a-HfO2–W3Sb interface; ML-DFT (r2SCAN) (remark: a learned potential made the glass); ideal work of separation with unrelaxed surfaces: 0.48 J/m2
PdTa on amorphous Al2O3 with 4.5 O/nm² between them; ML-DFT (r2SCAN) (remark: a learned potential made the glass); ideal work of separation with unrelaxed surfaces: 2.46 J/m2
a-ZrO2–crystalline Nb3HfC4 interface; ML-DFT (r2SCAN) (remark: a learned potential made the glass); ideal work of separation with unrelaxed surfaces: 1.91 J/m2
a-HfO2–BiPb interface; ML-DFT (r2SCAN) (remark: a learned potential made the glass); ideal work of separation with unrelaxed surfaces: 0.22 J/m2
a-ZrO2–Cr3Sc interface; ML-DFT (r2SCAN) (remark: a learned potential made the glass); ideal work of separation with unrelaxed surfaces: 4.05 J/m2
a-SiO2–largely disordered AlBe interface; ML-DFT (r2SCAN) (remark: a learned potential made the glass); ideal work of separation with unrelaxed surfaces: 1.28 J/m2
largely disordered Sc3V on amorphous Al2O3; ML-DFT (r2SCAN) (remark: a learned potential made the glass); ideal work of separation with unrelaxed surfaces: 4.64 J/m2
W3Ga on amorphous Al2O3; ML-DFT (r2SCAN) (remark: a learned potential made the glass); ideal work of separation with unrelaxed surfaces: 1.19 J/m2
a-ZrO2–Nb3Co interface; ML-DFT (r2SCAN) (remark: a learned potential made the glass); ideal work of separation with unrelaxed surfaces: 3.30 J/m2
a-HfSiO4–PtLu interface; ML-DFT (r2SCAN) (remark: a learned potential made the glass); ideal work of separation with unrelaxed surfaces: 1.91 J/m2
crystalline IrMo on amorphous HfO2 with 2 O/nm² between them; ML-DFT (r2SCAN) (remark: a learned potential made the glass); ideal work of separation with unrelaxed surfaces: 2.91 J/m2
a-SiO2–In3Pt interface; ML-DFT (r2SCAN) (remark: a learned potential made the glass); ideal work of separation with unrelaxed surfaces: 0.07 J/m2
a-SiO2–Co3Fe interface; ML-DFT (r2SCAN) (remark: a learned potential made the glass); ideal work of separation with unrelaxed surfaces: 1.12 J/m2
a-Al2O3–crystalline Zr interface; ML-DFT (r2SCAN) (remark: a learned potential made the glass); ideal work of separation with unrelaxed surfaces: 3.96 J/m2
crystalline HfNi on amorphous HfO2; ML-DFT (r2SCAN) (remark: a learned potential made the glass); ideal work of separation with unrelaxed surfaces: 3.96 J/m2
a-SiO2–In3Ni interface; ML-DFT (r2SCAN) (remark: a learned potential made the glass); ideal work of separation with unrelaxed surfaces: 0.04 J/m2
Ni3Cd on amorphous SiO2; ML-DFT (r2SCAN) (remark: a learned potential made the glass); ideal work of separation with unrelaxed surfaces: 0.34 J/m2
a-Al2O3–crystalline Ir3Al interface; ML-DFT (r2SCAN) (remark: a learned potential made the glass); ideal work of separation with unrelaxed surfaces: 1.98 J/m2
a-HfSiO4–AgHf interface; ML-DFT (r2SCAN) (remark: a learned potential made the glass); ideal work of separation with unrelaxed surfaces: 1.21 J/m2
a-Al2O3–Y3Nb interface, interfacial oxygen 7 nm⁻²; ML-DFT (r2SCAN) (remark: a learned potential made the glass); ideal work of separation with unrelaxed surfaces: 2.91 J/m2
a-HfO2–crystalline Ni3WN4 interface; ML-DFT (r2SCAN) (remark: a learned potential made the glass); ideal work of separation with unrelaxed surfaces: 1.84 J/m2
crystalline NbAlN2 on amorphous HfO2; ML-DFT (r2SCAN) (remark: a learned potential made the glass); ideal work of separation with unrelaxed surfaces: 2.95 J/m2
a-HfSiO4–crystalline Zr3Tl interface; ML-DFT (r2SCAN) (remark: a learned potential made the glass); ideal work of separation with unrelaxed surfaces: 2.49 J/m2
crystalline Ni3Ir on amorphous Al2O3; ML-DFT (r2SCAN) (remark: a learned potential made the glass); ideal work of separation with unrelaxed surfaces: 1.37 J/m2